Mn2Cd(CN)6 (P-31m), (10-10) surface by ML-r²SCAN → IP 5.99 eV
orthorhombic Ca₂Zn₂P₃ (Cmc2₁, #36), selenium incorporated on the phosphorus sublattice by ML-HSE06 (remark: further charges may be stable) → (0/-1) acceptor level above the valence band 0.88 eV
Ge₀.₆₈₇₅Si₀.₃₁₂₅/Ge heterostructure grown on GaAs(110) by ML-HSE06 with spin–orbit coupling (remark: this method failed a lab check) → CBM of Ge relative to Si₀.₃₁₂₅Ge₀.₆₈₇₅ 0.04 eV
GaP₀.₁₂₅As₀.₈₇₅/Al₀.₉₃₇₅Ga₀.₀₆₂₅As₀.₅₆₂₅P₀.₄₃₇₅ heterostructure grown on AlAs₀.₈₁₂₅Sb₀.₁₈₇₅(001) by ML-HSE06 with spin–orbit coupling (remark: this method failed a lab check) → CBM of Al₀.₉₃₇₅Ga₀.₀₆₂₅As₀.₅₆₂₅P₀.₄₃₇₅ relative to GaAs₀.₈₇₅P₀.₁₂₅ -0.02 eV
Y3Rh4 (R-3) by ML-r²SCAN → resistivity ρ at 300 K 64 μΩ cm
orthorhombic BaSc₂S₄ (Cmcm, #63), nitrogen incorporated on the sulfur sublattice by ML-r²SCAN+rVV10 with HSE06 band edges (remark: further charges may be stable) → (0/-1) acceptor level above the valence band 0.31 eV
tetragonal MnSn₂O₆(110) surface (P4₂/mnm, #136) by an ML model of the study of adsorption in HSE06 (starting from r²SCAN's structures) → E_ad of H using HSE06 -2.60 eV
InAs0.625P0.375/In0.75Ga0.25As0.75Sb0.25 on GaP0.1875Sb0.8125(001) by ML-HSE06 with spin–orbit coupling (remark: this method failed a lab check) → VBM of InAs₀.₆₂₅P₀.₃₇₅ relative to In₀.₇₅Ga₀.₂₅As₀.₇₅Sb₀.₂₅ -0.43 eV
In0.625Ga0.375Sb/AlSb on In0.125Al0.875Sb(001) by ML-HSE06 with spin–orbit coupling (remark: this method failed a lab check) → CBM of AlSb relative to In₀.₆₂₅Ga₀.₃₇₅Sb 0.72 eV
Au(111)/1L PbI₂ junction by ML-r²SCAN+rVV10 with HSE06 band edges (remark: this method failed a lab check) → barrier height Φ_Bn 0.28 eV
orthorhombic AsCr₂Mo(010) surface (Immm, #71) by ML-r²SCAN+rVV10 → E_vac − E_F 4.44 eV
tetragonal Ga₂GeTe (I4̄2d, #122), aluminum incorporated on the germanium sublattice by ML-HSE06 (remark: further charges may be stable) → (0/-1) acceptor level above the valence band 0.00 eV
tetragonal magnesium sulphide(310) surface (I4cm, #108) by ML-r²SCAN+rVV10 → IP 6.15 eV
SiO₂(001) (I4̄2d) deposited on Cu₃AsS₄(110) by ML-r²SCAN+rVV10 with HSE06 band edges → VBM of SiO₂ relative to Cu₃AsS₄ -3.71 eV
rhombohedral Cs₂Ba₃Ga₁₈ (R3̄m, #166) by ML-r²SCAN+rVV10 → K_0 44.4 GPa
2L-RhTeCl by ML-r²SCAN+rVV10 (remark: this method failed a lab check) → work of separation 0.290 J/m²